Estimates for ideal, clean interfaces

We ran estimated r2SCAN+rVV10 on I4₁/amd Zr₉S₂(001) on Fm3̄m Ir(111) and found that its work of separation is 5.13 J/m².
When P6₃/mmc Ti(101̄0) on Cmcm BaZnOS(110) is calculated with estimated r2SCAN+rVV10 (remark: this method failed a lab check: work of separation), the work of separation is 3 J/m².
We ran estimated r2SCAN+rVV10 on Fm3̄m Na₂S(110) on F4̄3m CdTe(100) and found that its work of separation is 0.57 J/m².
When I4/mcm Ta2Ni(110) on I-42d CuAlS2(101) is calculated with estimated r2SCAN+rVV10 (remark: this method failed a lab check: work of separation), the work of separation is 2.83 J/m².